# Properties predicted by machine learning for real and hypothetical materials

| Compound | Theory | Volumetric mass density [g/cm3] |
|---|---|---|
| a-YSiTaON (14.6 at.% Y, 14.6 at.% Si, 9.2 at.% Ta, 37 at.% O and 24.7 at.% N) | an ML model of a learned potential | 5.37 |
| amorphous aluminum lanthanum silicon oxide (La/(Al+La+Si) = 0.32, Si/(Al+La+Si) = 0.09) | an ML model of a learned potential | 4.16 |
| amorphous yttrium silicon titanium oxide (Si/(Y+Si+Ti) = 0.4, Ti/(Y+Si+Ti) = 0.13) | an ML model of a learned potential | 3.95 |
| a-SiYAlON (25 at.% Si, 10.6 at.% Y, 2.3 at.% Al, 47.8 at.% O and 14.3 at.% N) | an ML model of a learned potential | 3.37 |
| a-SiSrON (33.1 at.% Si, 4.5 at.% Sr, 45.5 at.% O and 16.8 at.% N) | an ML model of a learned potential | 2.77 |
| amorphous germanium aluminum oxide (Al/(Ge+Al) = 0.07) | an ML model of a learned potential | 3.10 |
| amorphous Si51Al29Ta20 oxide | an ML model of a learned potential | 3.35 |
| a-SiTaAlON (21.5 at.% Si, 9.9 at.% Ta, 3.9 at.% Al, 47.3 at.% O and 17.5 at.% N) | an ML model of a learned potential | 4.12 |
| a-Ge–Te–Se (34 at.% Ge, 23 at.% Te and 43 at.% Se) | an ML model of a learned potential | 4.57 |
| a-Ga–Te–Se (16 at.% Ga, 74 at.% Te and 10 at.% Se) | an ML model of a learned potential | 5.45 |
| amorphous As29Ge27S29Se15 | an ML model of a learned potential | 3.81 |
| amorphous Si82Ta18 oxide | an ML model of a learned potential | 3.07 |